Q: What does ML-r²SCAN+rVV10 give for a-Te$_{0.9}$Si$_{0.1}$O$_{x}$N$_{y}$ (N/(N+O) = 0.5) (remark: a learned potential made the glass)?
A: The energy of formation ΔE$_{f}$ is -0.6 eV per atom.

Task: estimate the ML-r²SCAN on a learned potential's paths result for silver vacancy hopping in AgSrP$_{3}$O$_{9}$ in P-6c2 (ion charge: 1, path: the easiest).
Answer: barrier height for migration 0.7 eV

Q: What does ML-r²SCAN+rVV10 give for the (110) surface of RhAu3Sb8 in P2/m?
A: The E$_{surf}$ is 0.8 J m-2.

Task: estimate the ML-r²SCAN result for the (111) face of double perovskite Ba$_{2}$MgTeO$_{6}$ (from the bulk band edges).
Answer: ionization potential (IP) 4.3 eV

Task: estimate the ML-r²SCAN+rVV10 result for NbRuTe$_{2}$ in P2$_{1}$/c.
Answer: G-modulus 20 GPa

Task: estimate the ML-r²SCAN result for a neutral O vacancy in CaTlO3 in Pnma (O-rich).
Answer: E$_{f}$ -0.1 eV

Task: estimate the ML-r²SCAN+rVV10 result for Nb$_{4}$W$_{9}$Se$_{26}$ in P-62c.
Answer: predicted energy band gap 0.0 eV

Q: What does ML-r²SCAN, without spin-orbit coupling, averaged at 300 K, over all directions give for Ag$_{8}$Cd$_{16}$Al$_{7}$BiS$_{32}$ in I-42m?
A: The average hole effective mass is 2.2 m₀.

Q: What does ML-HSE06 with spin–orbit coupling give for the interface of In$_{0.3125}$Ga$_{0.6875}$As$_{0.3125}$Sb$_{0.6875}$ with Ga$_{0.875}$Al$_{0.125}$Sb on InP(001) (remark: this method failed a lab check)?
A: The valence-band offset (first layer minus the second layer) is -0.1 eV.

Q: What does ML-r²SCAN+rVV10 give for the 1L-GeS/ZrC(100) interface?
A: The unrelaxed work of separation W$_{sep}$ is 1.0 J m-2.

Task: estimate the ML-r²SCAN+rVV10 result for the 1L-HfSe$_{2}$/Ru(10-11) interface.
Answer: unrelaxed work of separation W$_{sep}$ 1.5 J m-2

Task: estimate the ML-r²SCAN result for amorphous SiO2/HfO2 with an oxide layer of 75% Tb and 25% Pb (remark: a learned potential made the glass; this method failed a lab check; the HfO2 is largely crystalline).
Answer: threshold voltage shift -0.57 V